Estimates for ideal, clean interfaces

crystal  method  ideal work of separation (W_sep) [J/m^2]
BeTe (111)A (F-43m) grown on CuBr (111)A (F-43m)  ML-estimated r²SCAN+rVV10  1.2